Estimates for ideal, clean interfaces

- cubic SrO(100) covered by tetragonal Ba2ZrS4(001): ML-r2SCAN+rVV10 work of separation 0.57 J/m2
- Re(0001)/V-ended SrVO3(001) interface: ML-r2SCAN+rVV10 (remark: this method has passed no lab check, and failed one on pairs that react) work of separation 1.96 J/m2
- orthorhombic LaFeO3(100) covered by cubic Mo(110): ML-r2SCAN+rVV10 (remark: this method failed a lab check: work of separation) work of separation 2.43 J/m2
- tetragonal WSi2(110) covered by cubic Ag(111): ML-r2SCAN+rVV10 work of separation 2.3 J/m2
- Fd-3m LaRh2(110) on Fm-3m Ir2P(110): ML-r2SCAN+rVV10 work of separation 3.86 J/m2
- cubic PbSe(100) covered by cubic ZnSe2(110): ML-r2SCAN+rVV10 work of separation 0.47 J/m2
- Ti(0001)/SnO2(101) interface: ML-r2SCAN+rVV10 (remark: this method failed a lab check: a work of adhesion's change between two substrates) work of separation 7.14 J/m2
- Fd-3m LaRu2(111) on P-3m1 TiTe2(0001): ML-r2SCAN+rVV10 work of separation 1.58 J/m2